Machine-learning estimates, not calculations

When a defect pair of substitutional silicon on the aluminum site and substitutional iron on the aluminum site in alpha-aluminum(III) oxide is calculated with estimated HSE06, the binding energy (positive if they attract) (Fe_Al(-1) + Si_Al(-1) → Fe_Al–Si_Al(-2)) is 0.58 eV. We ran ML-estimated HSE06 on a defect pair of potassium at an interstitial site and substitutional sulfur on the oxygen site in baddeleyite-type hafnium(IV) oxide and found that its binding energy (positive if they attract) (S_O(0) + K_i(0) → S_O–K_i(0)) is 0.38 eV. We ran surrogate r2SCAN on interstitial phosphorus (P_i) diffusion in 4H-carborundum (charge state +2) and found that its migration barrier is 1.67 eV. We ran estimated HSE06 on Hf on Al's site next to Nb on Al's site in wurtzite AlN in P63mc (remark: shallow levels aren't counted) and found that its transition level above valence band (+2/+1) is 3.08 eV.